Estimated by a model fitted to DFT

{"formula": "SiC", "sg": "F-43m", "case": "migration of interstitial Hf, 3C, charge +1", "xc": "surrogate r2SCAN", "hopping barrier for long-range diffusion [eV]": 1.71}